Task: estimate the ML-r2SCAN with HSE06 band edges result for a Cl dopant on an O site in Be1 Mg1 O4 Zn2 (Pmn2_1) (remark: further charges may be stable).
Answer: trap level E_t − E_v (+/0) 4.15 eV

Task: estimate the ML-HSE06 + spin-orbit coupling result for the junction between Si0.78125Ge0.21875 and Si0.65625Ge0.34375 on Si(001) (remark: this method failed a lab check).
Answer: valence band lineup (first layer measured from the second layer) -0.13 eV

Task: estimate the ML-r2SCAN with HSE06's shift result for amorphous NbLaZnOx (Nb:La:Zn = 56:34:10) (remark: a learned potential made the glass; this method failed a lab check).
Answer: estimated Tauc gap 4.48 eV

Q: What does ML-r2SCAN+rVV10 give for a film of In(101) on Al-terminated 211 MAX-type Ti2AlC(0001) (remark: this method failed a lab check)?
A: The ideal work of separation (W_sep) is 1.49 J m-2.

Q: What does ML-HSE06 + spin-orbit coupling give for the junction between In0.4375Ga0.5625As and InAs0.625P0.375 on GaP(001) (remark: this method failed a lab check)?
A: The valence band lineup (first layer measured from the second layer) is 0.03 eV.

Q: What does ML-r2SCAN give for the (100) surface of Ta2Mn12Cu9Sn3 (Pmc21)?
A: The surface formation energy is 1.48 J m-2.

Task: estimate the ML-r2SCANh result for Dy(OH)2Cl (P21/m) (remark: without LO-TO splitting).
Answer: maximum zone-center phonon frequency (no LO-TO splitting) 3769 1/cm

Q: What does ML-r2SCAN give for a neutral Te vacancy in MgZn4Ga2Te8 (P21/c) (Te-rich)?
A: The energy of formation is 2.51 eV.